Predictions of a model fitted to DFT (not simulated directly)

With ML-r2SCAN with HSE06's shift, we obtain for amorphous Ta75La19Ti6 oxide (remark: a learned potential made the glass; this method failed a lab check) an estimated band gap energy by the Tauc method of 4.66 eV.

With ML-r2SCAN with HSE06's shift, we obtain for amorphous Hf₀.₇₂Zr₀.₁₉Si₀.₀₉O₁.₅N₀.₃₃ (remark: a learned potential made the glass; this method failed a lab check) an estimated band gap energy by the Tauc method of 4.00 eV.

With ML-r2SCAN with HSE06's shift, we obtain for amorphous Ta₂O₅–La₂O₃–BaO–TiO₂ (50.8 mol% Ta₂O₅, 13.1 mol% La₂O₃, 24.6 mol% BaO, 11.5 mol% TiO₂) (remark: a learned potential made the glass; this method failed a lab check) an estimated band gap energy by the Tauc method of 4.75 eV.

Calculations on amorphous PbO–TeO₂–Bi₂O₃ (45.6 mol% PbO, 37.4 mol% TeO₂, 17 mol% Bi₂O₃) with ML-r2SCAN with HSE06's shift (remark: a learned potential made the glass; this method failed a lab check) yield an estimated band gap energy by the Tauc method of 3.20 eV.

With ML-r2SCAN with HSE06's shift, we obtain for amorphous SiO₂–CaO–B₂O₃ (70.2 mol% SiO₂, 23.4 mol% CaO, 6.4 mol% B₂O₃) (remark: a learned potential made the glass; this method failed a lab check) an estimated band gap energy by the Tauc method of 6.86 eV.

Calculations on amorphous Mo66B23Ge11 oxide with ML-r2SCAN with HSE06's shift (remark: a learned potential made the glass; this method failed a lab check) yield an estimated band gap energy by the Tauc method of 4.04 eV.

Calculations on amorphous ZrO₂–La₂O₃–Y₂O₃ (75 mol% ZrO₂, 18.8 mol% La₂O₃, 6.3 mol% Y₂O₃) with ML-r2SCAN with HSE06's shift (remark: a learned potential made the glass; this method failed a lab check) yield an estimated band gap energy by the Tauc method of 5.22 eV.

With ML-r2SCAN with HSE06's shift, we obtain for amorphous Hf₀.₈₇Al₀.₀₉Mg₀.₀₄O₀.₅₉N₀.₈₈ (remark: a learned potential made the glass; this method failed a lab check) an estimated band gap energy by the Tauc method of 3.13 eV.

Calculations on amorphous As₁₇Se₂₅H₅₈ (at.%) with ML-r2SCAN with HSE06's shift (remark: a learned potential made the glass; this method failed a lab check) yield an estimated band gap energy by the Tauc method of 2.62 eV.

Calculations on amorphous SnO₂–ZrO₂–In₂O₃–ZnO (82.1 mol% SnO₂, 11.3 mol% ZrO₂, 2.6 mol% In₂O₃, 4.1 mol% ZnO) with ML-r2SCAN with HSE06's shift (remark: a learned potential made the glass; this method failed a lab check) yield an estimated band gap energy by the Tauc method of 2.57 eV.

Calculations on amorphous Zr₀.₆Hf₀.₄O₁.₂₉N₀.₄₈ with ML-r2SCAN with HSE06's shift (remark: a learned potential made the glass; this method failed a lab check) yield an estimated band gap energy by the Tauc method of 3.51 eV.

With ML-r2SCAN with HSE06's shift, we obtain for amorphous Ba61La39 oxide (remark: a learned potential made the glass; this method failed a lab check) an estimated band gap energy by the Tauc method of 3.97 eV.